Estimates from a network trained on simulations for materials that may not exist (not calculations).

Calculations on CuMgSi$_2$O$_6$ (C2/c) with ML-r2SCAN+U yield an estimated band gap of 2.3 eV.